Estimates, from a fitted model

Each compound, then its ML-estimated mean atomic volume [Å³]
YbC$_{8}$NO$_{8}$ is 14.51
K$_{4}$Al$_{3}$Ge$_{3}$IO$_{12}$ is 18.50
LiSrTa$_{2}$CoO$_{8}$ is 11.50
Te$_{2}$Pd$_{3}$Au$_{2}$ is 18.90
Ni(BrO$_{3}$)$_{2}$ is 13.97
Ni7SiO10 (P21/m) is 9.53
MgHg2CrS6 (P-1) is 22.3
Mn$_{1.3}$Fe$_{1.7}$P is 11.62
B4H10AsI3O2 is 15.42
Li$_{2}$P$_{3}$Cu$_{2}$ is 15.01
C$_{15}$H$_{15}$Cl$_{5}$Cd$_{5}$N$_{3}$S$_{3}$ is 13.95
Ca$_{2}$MgP$_{2}$H$_{2.8}$K$_{1.2}$O$_{10}$ is 11.01
EuCa2As2O is 22.7
Li$_{4}$LaSbO$_{6}$ is 10.81
NiGe$_{3}$S$_{2}$ is 18.07
CrGaS$_{3}$ is 20.1
NaNb$_{2}$V$_{3}$S$_{13}$ is 20.9
tetragonal Er$_{2}$InW (#123) is 23.5
C$_{12}$H$_{4}$Br$_{4}$O$_{2}$S$_{4}$ is 15.89
Bi$_{4}$Ga$_{2}$O$_{9}$ is 14.87
Cs$_{9}$Hg$_{2}$Bi$_{6}$I$_{2}$Cl$_{27}$ is 34.3
Sr$_{5}$NbP$_{5}$ is 27.6
CsCoH8N2O8 is 10.49
Ba$_{4}$S$_{3}$Te is 34.8